Learned estimates of DFT results.

Al1 Li4 Ni1 Si1 (R3̄m, no. 166), (112̄0) slab / ML-r²SCAN / workfunction: 3.17 eV
Hf10 In5 Sb8 Se12 (Immm, no. 71), (011) slab / ML-r²SCAN / workfunction: 4.34 eV